Estimates for ideal, clean interfaces

Pm-3m VIr3(100) on I41md TaAs(001) / ML-predicted r²SCAN+rVV10 / work of separation: 5.84 J/m²
BaSe3 (100) on GaGeTe (0001) / ML-predicted r²SCAN+rVV10 / work of separation: 0.29 J/m²
Ag3Sn (100) on NdCd (110) / ML-predicted r²SCAN+rVV10 / work of separation: 1.92 J/m²
NbSi2 (10-10) on MnS (100) / ML-predicted r²SCAN+rVV10 (remark: this method failed a lab check: work of separation) / work of separation: 1.5 J/m²
Nb (110) on LaBr3 (10-10) / ML-predicted r²SCAN+rVV10 (remark: this method failed a lab check: work of separation) / work of separation: 0.66 J/m²
V2C (010) on NiAs (10-10) / ML-predicted r²SCAN+rVV10 / work of separation: 2.84 J/m²
ZrTe (11-20) on In (001) / ML-predicted r²SCAN+rVV10 / work of separation: 1.32 J/m²
TiSi2 (010) [Fddd] on HfB2 (10-11) / ML-predicted r²SCAN+rVV10 / work of separation: 3.37 J/m²
Zn(0001) on NiGe(111) (MnP structure) / ML-predicted r²SCAN+rVV10 (remark: this method has passed no lab check, and failed one on pairs that react) / work of separation: 1.38 J/m²
ScPt3 (100) on InAs (100) / ML-predicted r²SCAN+rVV10 (remark: this method failed a lab check: work of separation) / work of separation: 3.04 J/m²
Cu3Al (100) on hexagonal MoTe2 (0001) / ML-predicted r²SCAN+rVV10 (remark: this method failed a lab check: work of separation) / work of separation: 0.82 J/m²
Fm-3m NbC(100) on I-42d ZnSnP2(110) / ML-predicted r²SCAN+rVV10 (remark: this method failed a lab check: work of separation) / work of separation: 0.96 J/m²
film of Cu3Au (111) on NbB (111) (CrB type) / ML-predicted r²SCAN+rVV10 (remark: this method has passed no lab check, and failed one on pairs that react) / work of separation: 3.34 J/m²
RbN3 (100) on SnS2 (0001) / ML-predicted r²SCAN+rVV10 / work of separation: 0.26 J/m²
BaZnF4 (010) on Ca2AsI (10-14) / ML-predicted r²SCAN+rVV10 / work of separation: 0.72 J/m²
K2O (111) on RbErS2 (0001) / ML-predicted r²SCAN+rVV10 / work of separation: 0.65 J/m²
Pd2Si (11-21) on BeSiN2 (100) / ML-predicted r²SCAN+rVV10 (remark: this method failed a lab check: work of separation) / work of separation: 2.57 J/m²
AuSn (0001) on Sr3BiN (100) / ML-predicted r²SCAN+rVV10 (remark: this method failed a lab check: work of separation) / work of separation: 1.59 J/m²
Pm-3m TmMg(100) on Pna21 CdP2(100) / ML-predicted r²SCAN+rVV10 (remark: this method failed a lab check: work of separation) / work of separation: 2.26 J/m²
Au (111) on Cr (111) / ML-predicted r²SCAN+rVV10 / work of separation: 3.42 J/m²
B13C2 (0001) on Pt (110) / ML-predicted r²SCAN+rVV10 / work of separation: 4.54 J/m²
SrGa4 (101) on K2S (110) / ML-predicted r²SCAN+rVV10 (remark: this method failed a lab check: work of separation) / work of separation: 0.79 J/m²
Cu3Au (100) on Cu2CdSiTe4 (001) / ML-predicted r²SCAN+rVV10 (remark: this method failed a lab check: work of separation) / work of separation: 1.46 J/m²
CdTe (100) on Na3OCl (100) / ML-predicted r²SCAN+rVV10 / work of separation: 0.9 J/m²
Pnma NiSi(001) on Pnma LaYO3(001) / ML-predicted r²SCAN+rVV10 (remark: this method failed a lab check: work of separation) / work of separation: 2.06 J/m²
HfTe2 (0001) on LaPb3 (100) / ML-predicted r²SCAN+rVV10 / work of separation: 0.92 J/m²
Zr(0001) on N-ended MoN(11−20) (δ-MoN structure) / ML-predicted r²SCAN+rVV10 (remark: this method has passed no lab check, and failed one on pairs that react) / work of separation: 4.43 J/m²
film of Ca (001) on GeO2 (101) (rutile structure) / ML-predicted r²SCAN+rVV10 (remark: this method failed a lab check: a work of adhesion's change between two substrates) / work of separation: 3.62 J/m²
BaMg2As2 (10-11) on cubic CdSe (100) / ML-predicted r²SCAN+rVV10 / work of separation: 0.74 J/m²
Ni(001) on LiYF4(112) (scheelite structure) / ML-predicted r²SCAN+rVV10 (remark: this method failed a lab check: a work of adhesion's change between two substrates) / work of separation: 0.69 J/m²
P6/mmm NbB2(10-11) on Pnma Co2Si(001) / ML-predicted r²SCAN+rVV10 / work of separation: 3.83 J/m²
Ag (111) on SrAg5 (11-21) / ML-predicted r²SCAN+rVV10 / work of separation: 1.91 J/m²